- ThCo3Si2 (thorium cobalt silicide) in Imma: ML-r²SCAN plasma frequency 2.65 eV
- AlGaGeMg3Ru3 in P1: ML-r²SCAN plasma frequency 2.29 eV
- Zn4FeNi2Pt9 in I-4: ML-r²SCAN plasma frequency 3.53 eV
- Ca2NiRh3Sn4 in Fmmm: ML-r²SCAN plasma frequency 3.58 eV
- Ba6Al10Cu9Rh intermetallic in Fm-3m: ML-r²SCAN plasma frequency 2.51 eV
- Y14Al15Ga13Pd in P42/mmc: ML-r²SCAN plasma frequency 2.46 eV
- La3Zn4Ga2 intermetallic in C2/m: ML-r²SCAN plasma frequency 2.79 eV
- B3Os7P3U4 in Cmmm: ML-r²SCAN plasma frequency 1.76 eV
- Ca12Ga6Sn intermetallic in P2: ML-r²SCAN plasma frequency 1.58 eV
- Mg10Sc3Zn2Cu5 intermetallic in Imm2: ML-r²SCAN plasma frequency 3.94 eV
- Co2Ge (cobalt germanide) in P4/nmm: ML-r²SCAN plasma frequency 4.24 eV
- Pd3PtB (palladium platinum boride) in Imma: ML-r²SCAN plasma frequency 5.01 eV
- Zr3FeRe3Si2 in P-62m: ML-r²SCAN plasma frequency 2.45 eV
- Sr4RhAl intermetallic in C222: ML-r²SCAN plasma frequency 2.20 eV
- HfPd5Ca2 intermetallic in I4/mmm: ML-r²SCAN plasma frequency 3.39 eV
- AgCoIrO6 in P-31c: ML-r²SCAN+U plasma frequency 1.46 eV
- BaAu6Bi2 intermetallic in Immm: ML-r²SCAN plasma frequency 3.93 eV
- Sm3AlC (samarium aluminum carbide) in Pm-3m: ML-r²SCAN plasma frequency 1.23 eV
- La2Pd6B (lanthanum palladium boride) in Fm-3m: ML-r²SCAN plasma frequency 3.63 eV
- CaPd4Ag2 intermetallic in P-3m1: ML-r²SCAN plasma frequency 4.19 eV
- Sr2Mg6Cu3Pd15 intermetallic in R3: ML-r²SCAN plasma frequency 3.50 eV
- ZrPS in P4/nmm: ML-r²SCAN plasma frequency 4.98 eV
- Sn2P (tin phosphide) in Pnma: ML-r²SCAN plasma frequency 4.88 eV
- MnNiSb4 (manganese nickel antimonide) in P2/m: ML-r²SCAN plasma frequency 3.64 eV